Estimates for ideal, clean interfaces

formula, method, interfacial work of separation [J/m^2]
Rh2P (111) (Fm-3m) on PdSi (011) (Pnma), ML-predicted r²SCAN+rVV10, 2.69